# Properties predicted by machine learning

Sn2Cd3K2S8 (P213)
functional: ML-r2SCAN+rVV10 shifted to the HSE06 gap
refractive index at long wavelengths: 2.2

CaTeO3 (P41)
functional: ML-HSE06
birefringence: 0.05

SnAlRbF6 (Cm)
functional: ML-HSE06
electronic polarisability: 10 Å³ per formula unit

AlPd3Y2 (P63/mmc)
functional: ML-r²SCAN
cohesive energy with spin-orbit coupling: 4.9 eV/atom

C15H8ClFO2 (P-1)
functional: ML-r2SCAN+rVV10 shifted to the HSE06 gap
birefringence at long wavelengths: 0.5

PtBiS (P213)
functional: ML-r²SCAN
vibrational free energy (50 K): 25 meV/atom

ZnUO4 (Cmcm)
functional: ML-r2SCAN + spin-orbit coupling
valence spin splitting: 0.0 meV

CoIrNb (Imm2)
functional: ML-r²SCAN
interband ε2 (2 eV): 33